Learned estimates of DFT results (not simulated directly):

When Ba2SrCaS4 (P1) is calculated with ML-r2SCAN and r2SCAN+rVV10, the ion-clamped dielectric constant is 4.50.
We ran ML-r2SCAN+D3 on amorphous germanium-tellurium-sulfur (19 at.% Ge, 49 at.% Te and 32 at.% S) (remark: a learned potential made the glass) and found that its energy of formation is -0.05 eV per atom.
We ran ML-DFT-r2SCAN on ReMnGe2 (Pmc21, #26) and found that its estimated VBM–CBM gap is 0.00 eV.
We ran ML-r2SCAN+U on VAsO4F (P2/c, #13) and found that its electron effective mass is 4.3 m₀.
We ran ML-DFT-HSE06 on a (10-11)-oriented surface of AlCSO3F3 (R-3, #148) (from the bulk band edges) and found that its ionisation energy is 9.60 eV.
We ran ML-DFT-r2SCAN on the a-Al2O3/crystalline Ca3Nb interface, with 7 O/nm² at the interface (remark: a learned potential made the glass) and found that its ideal work of separation with unrelaxed surfaces is 2.43 J/m2.
We ran ML-DFT-r2SCAN on a-Si20.1P8.8Sc3.6O67.5 (remark: a learned potential made the glass) and found that its zero-frequency dielectric constant is 4.70.
When Na2PbUTe4 (P2/m, #10) is calculated with ML-r2SCAN+rVV10, the electron effective mass is 6.2 m₀.